At the ML-r2SCAN+U level, WIrTi2O8 (P4/n, tetragonal) shows a valence-band hole effective mass of 2.68 m_e. At the ML-r2SCAN+rVV10 level, C7H5KOS (C2/c) shows a valence-band hole effective mass of 7.4 m_e. At the ML-r2SCAN+U level, VGd2Na3O6 (C2/m, monoclinic) shows a valence-band hole effective mass of 13.9 m_e. At the ML-r2SCAN level, Ga20CuY11O48 (R3m, rhombohedral) shows a valence-band hole effective mass of 11.0 m_e. According to ML-r2SCAN+rVV10, ordered HfSe1.5Te0.5 (Pmn21, orthorhombic) has a valence-band hole effective mass of 0.38 m_e. At the ML-r2SCAN level, Mg2Cs2OS2 (C2/m, monoclinic) shows a valence-band hole effective mass of 2.78 m_e. According to ML-r2SCAN+U, Re3ScLa5O16 (P-1, triclinic) has a valence-band hole effective mass of 7.8 m_e. According to ML-r2SCAN+U, UMnRa2O6 (Pnma, orthorhombic) has a valence-band hole effective mass of 3.18 m_e. At the ML-HSE06 with spin-orbit coupling where it matters, averaged at 300 K, over all directions level, Cs3PO4 (C2, monoclinic) (carriers: holes) shows an average hole effective mass (HSE06) of 8.3 m_e. According to ML-r2SCAN+rVV10, TiCaCs2S4 (P2/m, monoclinic) has a valence-band hole effective mass of 0.83 m_e. At the ML-r2SCAN+rVV10 level, C8H16N2O4 (Iba2, orthorhombic) shows a valence-band hole effective mass of 7.8 m_e. According to ML-r2SCAN+rVV10, GaGeSbS (P3m1, trigonal) has a valence-band hole effective mass of 0.288 m_e.